# Learned estimates of DFT results for known or invented materials (not calculations)

[ML-r2SCAN+U] monoclinic RaMnMoO₆ in No. 15: electron effective mass = 3.5 electron masses
[ML-r2SCAN+rVV10] CaCoO4 in C2/m: formation energy = -1.48 eV per atom
[ML-r2SCAN+rVV10 with HSE06 band edges] Nb(110)/spinel-type ZnAl₂O₄(001): electron barrier = 1.87 eV
[ML-HSE06] tetragonal RbCdNpS₄ in No. 107: predicted band gap = 1.33 eV
[ML-r2SCAN+rVV10 with HSE06 band edges] Ir(001)/BN(110) (zinc blende type): electron barrier = 3.45 eV
[ML-r²SCAN] orthorhombic Mn₂TiS₄ in No. 74: shear modulus = 29.3 GPa
[ML-r²SCAN] tetragonal Y₆PdIn in No. 139: formation energy = -0.33 eV per atom
[ML-r²SCAN] monoclinic Sr₈V₇BiO₂₂ in No. 12: phonon-limited resistivity at 300 K = 63 μΩ cm
[ML-HSE06] Na3Ba3IO8 in R-3m: predicted band gap = 3.08 eV
[ML-r²SCAN] Y3Ga4 in Immm: bulk modulus = 75 GPa
[ML-r2SCAN+rVV10] orthorhombic Sr₃In₂As₄ in No. 58, strontium–indium anti-site defect pair, charge: 0: energy to exchange two nearby atoms = 2.14 eV
[ML-r2SCAN+rVV10] tetragonal SrAl₂O₂ in No. 139: bulk modulus = 75 GPa
[ML-r²SCAN] tetragonal Rb₂InSi₄O₁₀F in No. 87 (remark: without LO-TO splitting): highest zone-center phonon = 1159 cm⁻¹
[ML-r²SCAN] orthorhombic Ca₄Y₂PoIr₂O₁₄ in No. 63: shear modulus = 72 GPa
[ML-r²SCAN] triclinic Nb₈AlRe₇Ir₂₁ in No. 2: bulk modulus = 331 GPa
[ML-r2SCAN+U] trigonal Be₂₃CrO₂₄ in No. 156, neutral O monovacancy, O-rich: formation energy = 6.63 eV